Learned estimates of DFT results for known or invented materials (not simulated directly)

barium titanate (100) (Amm2)/indium arsenide (111)A (F-43m) junction by ML-r2SCAN+rVV10 → interface dipole -0.1 eV
PaAs(100) (Fm-3m)/AgYTe2(101) (P-42_1m) junction by ML-r2SCAN+rVV10 → interface dipole -1.1 eV
P-6m2 WC(10-10) on Ia-3 Y2O3(110) by ML-r2SCAN+rVV10 → interface dipole 2.6 eV
P4/mmm TlAlF4(001) on P63mc InN(11-20) by ML-r2SCAN+rVV10 → interface dipole -0.7 eV